Estimated by a model fitted to DFT

Within ML-predicted HSE06, the Si_Ga substitutional defect next to the Cl-on-N substitution in wurtzite GaN (remark: shallow levels aren't counted) is found to have a (+3/+1) level measured from the valence band maximum of 2.3 eV.

Within surrogate HSE06, C on O's site next to interstitial Be in m-HfO2 (remark: shallow levels aren't counted) is found to have a E(+8/+6) − E_VBM of 1.58 eV.

A complex of a Ga atom occupying a La site and a F atom at an interstitial site in hexagonal La2O3 was studied in surrogate HSE06 (remark: shallow levels aren't counted), where its 0/-1 thermodynamic level (from VBM) equals 1.04 eV.

Within surrogate HSE06, a complex of molybdenum on the zinc site and interstitial zinc in B4 ZnO (remark: shallow levels aren't counted) is found to have a thermodynamic +4/+3 level above the valence band of 0.87 eV.